Estimates, from a fitted model

For each compound: ML-estimated lowest direct gap [eV]; ML-estimated low-frequency dielectric constant; ML-estimated bulk modulus [GPa]
bismuth selenochloride: 1.74, 37.4, 30.0
Cr0.39Re0.61O2: 0.54, 20.4, 234
Na10Hf2CeAs7: 1.26, 14.6, 33.9
Cu0.9Ag0.1I: 2.51, 6.7, 35.7
Ba0.67Sr0.33TiO3: 3.68, 551, 134
In2Hg0.7Ca0.3S4: 2.10, 18.9, 70
Cr0.24Ga1.76O3: 4.43, 11.8, 190
SrDyAgSe3: 2.40, 14.3, 51
LiTbO2: 5.82, 13.7, 108
GeS0.4Se0.6: 1.33, 21.1, 38.4
Ba5Sn2As6: 0.80, 17.8, 39.9
monoclinic NaSi0.9Sn0.1 [C2/c, #15]: 1.42, 15.9, 24.9
Sr2NbBiO6: 3.34, 67, 115
TiSbRh: 2.27, 25.1, 139
Ag3Sb4SI13: 1.62, 22.6, 15.4
monoclinic KCs3Te2O8 [C2/c, #15]: 4.67, 7.8, 27.7
Sr3K2Sn2S8: 3.33, 10.2, 26.9
Fe2CoGe6Br3O8: 2.12, 9.9, 39.2
TaSnRh: 2.16, 24.8, 167
Rb3AgO1.7Se0.3: 2.72, 8.2, 25.0
K2Ge2Pd: 1.26, 13.1, 26.0
Cs2AgBiBr2.31I3.69: 2.19, 12.4, 20.1
Ge0.9In0.1S: 1.78, 20.7, 31.0
cubic S2PdCl6 [Fm-3m, #225]: 2.64, 5.1, 11.1
Ga0.64Fe1.36O3: 2.65, 17.1, 199
Nd3CoN4: 0.80, 29.7, 136
CdH8C6S2Br2: 3.66, 5.1, 10.4
Hf0.3Zr0.7Se2: 1.47, 39.4, 35.4
Ce0.9La0.1O1.915: 3.33, 24.0, 193
Bi2Pb2S5: 1.08, 125, 43.8
Sn0.9In0.1S: 1.29, 42.3, 33.4
BiCr2CuO8: 1.61, 23.8, 88